Machine-learning estimates, not calculations

surrogate r2SCAN+rVV10 run on InGaAs₂(112) [zincblende (110)] on top of Ca₃WO₆(10-1) finished: work of separation (WoS) = 1.24 J/m²
surrogate r2SCAN+rVV10 run on Ca(100) on top of ZrS₃(001) (remark: this method failed a lab check: work of separation) finished: work of separation (WoS) = 2.24 J/m²
surrogate r2SCAN+rVV10 run on Ti₂O(0001) on top of SrCaSi(100) (remark: this method failed a lab check: work of separation) finished: work of separation (WoS) = 1.42 J/m²
surrogate r2SCAN+rVV10 run on TiO₂(001) (anatase structure) covered by Al(001) (remark: this method failed a lab check: a work of adhesion's change between two substrates) finished: interfacial cleavage energy = 1.17 J/m²
surrogate r2SCAN+rVV10 run on MnIr(110) on top of La₂O₂Te(101) (remark: this method failed a lab check: work of separation) finished: work of separation (WoS) = 1.28 J/m²
surrogate r2SCAN+rVV10 run on P63/mmc Re(10-10) on P63/mmc InSe(0001) (remark: this method failed a lab check: work of separation) finished: work of separation (WoS) = 1.62 J/m²
surrogate r2SCAN+rVV10 run on Ra(100) on top of HfB₂(11-20) finished: work of separation (WoS) = 1.96 J/m²
surrogate r2SCAN+rVV10 run on Pd₇Se₄(110) on top of CoSn₂(100) finished: work of separation (WoS) = 2.33 J/m²
surrogate r2SCAN+rVV10 run on Pm-3n Nb3Te(100) on Fm-3m ZrN(100) finished: work of separation (WoS) = 2.68 J/m²
surrogate r2SCAN+rVV10 run on hexagonal MoTe₂(0001) on top of TbNiSb(110) finished: work of separation (WoS) = 0.8 J/m²
surrogate r2SCAN+rVV10 run on LaGaO₃(120) (orthorhombic perovskite structure) covered by Al(111) (remark: this method failed a lab check: a work of adhesion's change between two substrates) finished: interfacial cleavage energy = 1.24 J/m²
surrogate r2SCAN+rVV10 run on NdMg₂(111) on top of VIr₃(111) finished: work of separation (WoS) = 3.48 J/m²
surrogate r2SCAN+rVV10 run on R-3m MoB2(10-14) on Pmn21 Cu2CdGeS4(010) (remark: this method failed a lab check: work of separation) finished: work of separation (WoS) = 1.54 J/m²
surrogate r2SCAN+rVV10 run on LiPd(10-10) on top of LaH₂(111) finished: work of separation (WoS) = 2.46 J/m²
surrogate r2SCAN+rVV10 run on Ta(110) on top of Ac₂O₃(0001) (remark: this method failed a lab check: work of separation) finished: work of separation (WoS) = 1.75 J/m²
surrogate r2SCAN+rVV10 run on Im-3m Ir3Ge7(110) on F-43m LuNiSb(110) (remark: this method failed a lab check: work of separation) finished: work of separation (WoS) = 2.47 J/m²